## Sc3CuSb3Si2 in P-62m, (21-30) surface
ML-r2SCAN meta-GGA results
surface energy per unit area: 0.71 J/m²

## Pr2MgAu in P2_1/m, (11-2) surface plane
ML-r2SCAN meta-GGA results
surface energy per unit area: 0.84 J/m²

## Ga2B3 in P-1, (001) surface plane
ML-r2SCAN meta-GGA results
surface energy per unit area: 0.45 J/m²

## ScRuPd2 in Fm-3m, (331) surface plane
ML-r2SCAN meta-GGA results
surface energy per unit area: 1.67 J/m²